{"formula": "In0.625Ga0.375As0.6875P0.3125/GaP1−xSbx (x = 0.875) heterojunction, (001) orientation, at the in-plane lattice constant of In0.75Al0.25As", "xc": "ML-HSE06 + spin-orbit coupling", "remark": "this method failed a lab check", "electron barrier from the first layer into the second [eV]": 0.69}
{"formula": "AlAs1−xPx (x = 0.3125)/GaAs1−xPx (x = 0.5) heterojunction, (001) orientation, at the in-plane lattice constant of GaP", "xc": "ML-HSE06 + spin-orbit coupling", "remark": "this method failed a lab check", "electron barrier from the first layer into the second [eV]": 0.56}
{"formula": "In0.0625Al0.1875Ga0.75N/AlxGa1−xN (x = 0.25) heterojunction, (0001) orientation, at the in-plane lattice constant of GaN", "xc": "ML-HSE06 + spin-orbit coupling", "remark": "this method failed a lab check", "electron barrier from the first layer into the second [eV]": 0.25}
{"formula": "Si1−xGex (x = 0.90625)/AlAs1−xSbx (x = 0.0625) heterojunction, (110) orientation, at the in-plane lattice constant of Ge", "xc": "ML-HSE06 + spin-orbit coupling", "remark": "this method failed a lab check", "electron barrier from the first layer into the second [eV]": -0.03}
{"formula": "AlAs1−xSbx (x = 0.4375)/InAs0.125P0.5625Sb0.3125 heterojunction, (001) orientation, at the in-plane lattice constant of InP", "xc": "ML-HSE06 + spin-orbit coupling", "remark": "this method failed a lab check", "electron barrier from the first layer into the second [eV]": -0.65}
{"formula": "In0.1875Al0.125Ga0.6875As0.5P0.5/Zn0.5Cd0.5S0.125Se0.625Te0.25 heterojunction, (001) orientation, at the in-plane lattice constant of AlAs", "xc": "ML-HSE06 + spin-orbit coupling", "remark": "this method failed a lab check", "electron barrier from the first layer into the second [eV]": -0.42}
{"formula": "Si1−xGex (x = 0.6875)/MgSe1−xTex (x = 0.125) heterojunction, (110) orientation, at the in-plane lattice constant of GaAs", "xc": "ML-HSE06 + spin-orbit coupling", "remark": "this method failed a lab check", "electron barrier from the first layer into the second [eV]": 0.23}
{"formula": "Si1−xGex (x = 0.3125)/Si1−xGex (x = 0.375) heterojunction, (001) orientation, at the in-plane lattice constant of Si0.5Ge0.5", "xc": "ML-HSE06 + spin-orbit coupling", "remark": "this method failed a lab check", "electron barrier from the first layer into the second [eV]": 0.06}
{"formula": "GaAs/In0.375Al0.25Ga0.375As0.5625Sb0.4375 on GaAs(001)", "xc": "ML-HSE06 + spin-orbit coupling", "remark": "this method failed a lab check", "electron barrier from the first layer into the second [eV]": 0.07}
{"formula": "Al0.0625Ga0.9375As0.25P0.75/AlAs1−xPx (x = 0.5) heterojunction, (001) orientation, at the in-plane lattice constant of GaP", "xc": "ML-HSE06 + spin-orbit coupling", "remark": "this method failed a lab check", "electron barrier from the first layer into the second [eV]": -0.54}
{"formula": "Si1−xGex (x = 0.09375)/Si1−xGex (x = 0.5) heterojunction, (110) orientation, at the in-plane lattice constant of Si0.78125Ge0.21875", "xc": "ML-HSE06 + spin-orbit coupling", "remark": "this method failed a lab check", "electron barrier from the first layer into the second [eV]": 0.17}
{"formula": "ZnS1−xSex (x = 0.875)/GaAs heterojunction, (110) orientation, at the in-plane lattice constant of Sn", "xc": "ML-HSE06 + spin-orbit coupling", "remark": "this method failed a lab check", "electron barrier from the first layer into the second [eV]": -0.35}
{"formula": "Zn0.1875Mg0.8125Se0.625Te0.375/Cd0.375Mg0.625S0.75Se0.125Te0.125 heterojunction, (001) orientation, at the in-plane lattice constant of GaSb", "xc": "ML-HSE06 + spin-orbit coupling", "remark": "this method failed a lab check", "electron barrier from the first layer into the second [eV]": -0.47}
{"formula": "GaAs/GaP on GaP(001)", "xc": "ML-HSE06 + spin-orbit coupling", "remark": "this method failed a lab check", "electron barrier from the first layer into the second [eV]": 0.07}
{"formula": "InAs1−xSbx (x = 0.5)/Zn0.3125Cd0.6875Se0.9375Te0.0625 heterojunction, (001) orientation, at the in-plane lattice constant of InAs", "xc": "ML-HSE06 + spin-orbit coupling", "remark": "this method failed a lab check", "electron barrier from the first layer into the second [eV]": 0.14}
{"formula": "In0.125Ga0.875N/Mg0.1875Cd0.1875Zn0.625O on GaN(10−10)", "xc": "ML-HSE06 + spin-orbit coupling", "remark": "this method failed a lab check", "electron barrier from the first layer into the second [eV]": -0.22}